Estimates for ideal, clean interfaces

crystal & theory & remark & result \\
\hline
P42/mnm CoGa3(111) on R-3m TlBiTe2(0001) & ML-predicted r2SCAN+rVV10 & this method failed a lab check: work of separation & separation work 0.8 J m-2 \\
In(101) deposited on W5Si3-type W5Si3(101) & ML-predicted r2SCAN+rVV10 & this method has passed no lab check, and failed one on pairs that react & ideal work of separation (W_sep) 2.28 J m-2 \\
tetragonal TiAl(101) on orthorhombic SrCO3(100) & ML-predicted r2SCAN+rVV10 & this method failed a lab check: work of separation & separation work 1.12 J m-2 \\
Pm-3m FeRh(111) on C2/m CoGe(100) & ML-predicted r2SCAN+rVV10 & - & separation work 4.05 J m-2 \\